Values estimated by a neural network

| compound | symmetry | case | theory | remark | result |
|---|---|---|---|---|---|
| Ag5K(0001) slab | P6/mmm | - | ML-r2SCAN | - | work function φ 3.04 eV |
| CaMnO2 | Pmmn | - | ML-r²SCAN+U | without LO-TO splitting | top zone-centre optical mode 492 cm^-1 |
| glassy Si-Zr-Al-O-N (cation ratio Si:Zr:Al = 78:12:10, N/(N+O) = 0.24) | - | - | ML-r2SCAN | a learned potential made the glass | εs 6.55 |
| LiCuIn2Te4 | I-4 | at a temperature of 300 K | ML-r2SCAN | - | phonon thermal conductivity of the isotopically pure crystal 5.7 W/m-K |
| monolayer α-In2Se3 (tetrahedral In down) on Zn(0001) | - | - | ML-r²SCAN+rVV10 | - | ideal work of separation (unrelaxed) 0.33 J m-2 |
| LaIr2AuP | P4/nmm | - | ML-r2SCAN | - | shear modulus of elasticity 63 GPa |
| AgCuF5 | Cmcm | - | ML-HSE06 | - | estimated energy band gap 1.61 eV |
| RuCu3 | R-3m | - | ML-r2SCAN | - | shear modulus of elasticity 76 GPa |
| SrTe3(010) slab | Cmcm | - | ML-r²SCAN+rVV10 | - | work function φ 5.04 eV |
| rutile CoF2 (100) on top of orthorhombic Sb2S3 (100) | - | - | ML-r²SCAN+rVV10 with HSE06 band edges | - | valence band offset ΔEv (positive if lower in Sb2S3) -1.33 eV |
| monolayer ZrSe2 supported on Tl (0001) | - | - | ML-r²SCAN+rVV10 with HSE06 band edges | this method failed a lab check | n-type Schottky barrier 0.21 eV |
| Tc in the Co matrix (T = 600 K) | - | - | ML-r2SCAN | - | grain-boundary segregation free energy ΔG_seg -0.24 eV |
| Y2Zr3Si4 | P2_1/c | - | ML-r²SCAN+rVV10 | - | estimated energy band gap 0.00 eV |
| Mg3GeNi | Pm-3m | (110) surface | ML-r2SCAN | - | surface energy per unit area 0.88 J m-2 |
| monolayer h-BN on VSe2 | - | - | ML-r²SCAN+rVV10 with HSE06 band edges | this method failed a lab check | n-type Schottky barrier 3.90 eV |
| MgSnSb2 | I-42d | Co on Mg's site | ML-r²SCAN+rVV10 with HSE06 band edges | further charges may be stable | (0/1-) thermodynamic transition level above the valence band edge 0.72 eV |
| ErSb on 4H-SiC(0001) | - | - | ML-r²SCAN with HSE06 band edges | this method failed a lab check; 4f levels left out | n-type Schottky barrier 1.46 eV |
| Fr5Cs4P8Cl5 | C2/m | - | ML-r2SCAN | - | estimated energy band gap 1.78 eV |
| Re (0001) coating on ZrSiO4 (100) | - | - | ML-r²SCAN+rVV10 | this method failed a lab check | reversible work per unit area to separate the interface into two free surfaces 1.13 J m-2 |
| glassy Al-Hf-O-N (cation ratio Al:Hf = 92:8, N/(N+O) = 0.43) | - | - | ML-r2SCAN | a learned potential made the glass | εs 10.4 |
| Ca2Ti7O16 | R-3 | Ca vacancy hopping, ion charge: 2, path: the easiest | ML-r²SCAN on a learned potential's paths | - | barrier height for migration 1.22 eV |
| Ti5IrGa2 | I4/mmm | - | ML-r2SCAN | - | plasma frequency 2.49 eV |
| Mg2CoCr3Se8 | R-3m | - | ML-r2SCAN | - | electron band mass 0.86 mₑ |
| BaGd2Sc2O7 | P2_1 | - | ML-r2SCAN | - | electron band mass 3.6 mₑ |
| Sb3SF3 | R-3 | - | ML-r²SCAN and r²SCAN+rVV10 | - | ε∞ 7.76 |
| C6H10NO5P | P-1 | - | ML-r²SCAN+rVV10 | - | isotopically pure average lattice thermal conductivity at 300 K (r2SCAN, BTE) 1.54 W/m-K |
| CaGaRhO4 | Imma | - | ML-r2SCAN | without LO-TO splitting | top zone-centre optical mode 653 cm^-1 |
| Cu2ZnTiS4 | I-4 | - | ML-HSE06 | - | estimated energy band gap 1.82 eV |
| amorphous SiO2 on SiGe | - | - | ML-r²SCAN with hybrid band edges, after melting in r²SCAN | this method failed a lab check | conduction band offset ΔEc (positive if lower in SiGe) 3.63 eV |
| TaGe2 | P6422 | (0001) surface | ML-r2SCAN | - | adsorption energy E_ads of S at the r2SCAN level -2.02 eV |
| glassy SiNaOx (Si:Na = 91:9) | - | - | ML-r²SCAN with HSE06's shift | a learned potential made the glass; this method failed a lab check | estimated optical band gap (Tauc) 7.42 eV |
| LuY2Ga3O9 | P6_3cm | - | ML-r2SCAN | - | estimated energy band gap 3.48 eV |